A fitted model's guesses for known or invented materials (not calculations):

Calculations on 1L-MoSSe (Se side down) in contact with As(0001) with ML-r²SCAN+rVV10 yield an ideal work of separation (unrelaxed) of 0.26 J/m2.
With ML-r²SCAN+rVV10, we obtain for 1L-MoSi2N4 in contact with Pt(110) an ideal work of separation (unrelaxed) of 0.72 J/m2.
With ML-r²SCAN+rVV10, we obtain for monolayer BiOBr on NiTe2 an ideal work of separation (unrelaxed) of 0.24 J/m2.
Calculations on 1L-HfSe2 in contact with 1T-TaSe2 with ML-r²SCAN+rVV10 yield an ideal work of separation (unrelaxed) of 0.26 J/m2.
With ML-r²SCAN+rVV10, we obtain for 1L-phosphorene in contact with Ir(111) an ideal work of separation (unrelaxed) of 3.42 J/m2.
Calculations on 1L-InSe in contact with NiSi2(110) with ML-r²SCAN+rVV10 yield an ideal work of separation (unrelaxed) of 0.33 J/m2.
With ML-r²SCAN+rVV10, we obtain for monolayer α-In2Se3 (octahedral In down) on PtTe2 an ideal work of separation (unrelaxed) of 0.35 J/m2.
Calculations on 1L-Bi2Te3 in contact with CuZn(110) with ML-r²SCAN+rVV10 yield an ideal work of separation (unrelaxed) of 0.79 J/m2.
Calculations on 1L-BiOCl in contact with NiTe2 with ML-r²SCAN+rVV10 yield an ideal work of separation (unrelaxed) of 0.23 J/m2.
With ML-r²SCAN+rVV10, we obtain for monolayer GaS on PdBi2 an ideal work of separation (unrelaxed) of 0.25 J/m2.
With ML-r²SCAN+rVV10, we obtain for 1L-GaTe in contact with Cd(10-10) an ideal work of separation (unrelaxed) of 0.32 J/m2.
With ML-r²SCAN+rVV10, we obtain for monolayer WSSe (S side down) on AuIn2(111) an ideal work of separation (unrelaxed) of 0.42 J/m2.
With ML-r²SCAN+rVV10, we obtain for 1L-HfS2 in contact with Co(0001) an ideal work of separation (unrelaxed) of 1.17 J/m2.
Calculations on 1L-ZrNCl in contact with NiSi2(111) with ML-r²SCAN+rVV10 yield an ideal work of separation (unrelaxed) of 0.27 J/m2.
With ML-r²SCAN+rVV10, we obtain for 1L-α-In2Se3 (tetrahedral In down) in contact with As(01-12) an ideal work of separation (unrelaxed) of 0.28 J/m2.
Calculations on 1L-α-In2Se3 (octahedral In down) in contact with Co(0001) with ML-r²SCAN+rVV10 yield an ideal work of separation (unrelaxed) of 2.21 J/m2.